Estimated by a model fitted to DFT

formula  method  work of separation [J/m^2]
Na2S5 (001)/BaWO4 (112) interface  ML-r²SCAN+rVV10  0.54